These calculated values have been blurred a little, so none is exact.

Note on Cl in an interfacial interstitial site of the Si0.5Ge0.5/Si(111) heterostructure (1.95×10¹⁴ atoms/cm²) (remark: the alloy is an ordered stand-in): ΔE_seg (Si0.5Ge0.5 bulk → interface) with approximate r2SCAN is about 0.03 eV.
Applied to the GaAs/Ge(001) heterojunction with Pb replacing an interfacial Ge atom (0.78×10¹⁴ atoms/cm²), approximate r2SCAN gives the E(impurity at interface) − E(impurity in bulk Ge) as -0.29 eV.
We consider Se in place of As or P at the interface of In0.5Ga0.5P on GaAs(001) (1.56×10¹⁴ per cm²), for which the approximate r2SCAN ΔE_seg (In0.5Ga0.5P bulk → interface) is about 0.0 eV.
Here the ΔE_seg (GaAs bulk → interface) for nitrogen substituted for arsenic at the interface of In0.25Ga0.75As grown on GaAs(001) (0.78×10¹⁴ atoms/cm²) is given by approximate r2SCAN as about -0.22 eV.
We consider Cu in an interfacial interstitial site of the Si0.5Ge0.5/Ge(001) heterostructure (1.55×10¹⁴ atoms/cm²) (remark: another sort of site lies lower; the alloy is an ordered stand-in), for which the approximate HSE06 E(impurity at interface) − E(impurity in bulk Ge) is -0.2 eV.
